1. monoclinic STeO$_6$ (#4): ML-hybrid DFT (HSE06) estimated band gap 3.04 eV
2. orthorhombic CSn$_2$O$_6$ (#35): an ML model of an optimally tuned hybrid with spin-orbit coupling estimated band gap 4.29 eV
3. trigonal KLuMg$_6$S$_8$ (#164): ML-hybrid DFT (HSE06) estimated band gap 3.67 eV
4. monoclinic GdYb$_2$VO$_6$ (#3): ML-hybrid DFT (HSE06) estimated band gap 1.25 eV
5. monoclinic SiAg$_4$Ge$_2$RuS$_8$ (#9): ML-evGW0 estimated band gap 1.68 eV
6. triclinic C$_{22}$H$_{12}$N$_2$O$_2$S (#2): ML-hybrid DFT (HSE06) estimated band gap 2.27 eV
7. monoclinic Ca$_4$Mn$_3$O$_7$(PO$_3$) (#15): ML-hybrid DFT (HSE06) estimated band gap 3.24 eV
8. tetragonal ScCo$_2$SiP (#107): ML-hybrid DFT (HSE06) estimated band gap 0.00 eV
9. cubic NaAg$_3$ZrTe$_4$ (#215): ML-hybrid DFT (HSE06) estimated band gap 2.33 eV
10. Mg3N2 (C2/m): ML-hybrid DFT (HSE06) estimated band gap 2.50 eV
11. orthorhombic Hf$_3$Sn$_7$O$_{20}$ (#65): ML-DD-r²SCANH with spin-orbit coupling estimated band gap 4.76 eV
12. triclinic Sr$_4$Ca$_2$I$_3$Cl$_3$F$_6$ (#2): ML-hybrid DFT (HSE06) estimated band gap 5.29 eV
13. tetragonal Nb$_4$V$_4$Co$_{10}$Bi$_5$As$_5$ (#82): ML-hybrid DFT (HSE06) estimated band gap 1.23 eV
14. Ba7Sc6Ga2O19 (P63/mmc): ML-hybrid DFT (HSE06) estimated band gap 4.37 eV
15. ScTa3N6 (Ibca): ML-hybrid DFT (HSE06) estimated band gap 1.68 eV
16. Na2Ga2W3TeO16 (C2/c): ML-DD-r²SCANH with spin-orbit coupling estimated band gap 5.44 eV
17. cubic BaCaHfSnO$_6$ (#216): ML-hybrid DFT (HSE06) estimated band gap 5.75 eV
18. trigonal Li$_3$Y$_2$MoN$_5$ (#143): ML-HSEsol estimated band gap 2.55 eV
19. monoclinic Ag$_3$Mg$_2$TaO$_6$ (#12): ML-hybrid DFT (HSE06) estimated band gap 2.94 eV
20. orthorhombic Ga$_{13}$Sn$_3$ (#38): ML-hybrid DFT (HSE06) estimated band gap 0.00 eV
21. rhombohedral Ni$_2$MnBr$_6$ (#160): ML-hybrid DFT (HSE06) estimated band gap 3.21 eV
22. monoclinic V$_4$Al$_2$SnTcSe$_{16}$ (#12): ML-hybrid DFT (HSE06) estimated band gap 0.20 eV
23. CrRhO4 (I41md): ML-hybrid DFT (HSE06) estimated band gap 0.00 eV
24. triclinic NaTbSi$_2$O$_6$ (#2): ML-hybrid DFT (HSE06) (remark: 4f levels left out) estimated band gap 6.54 eV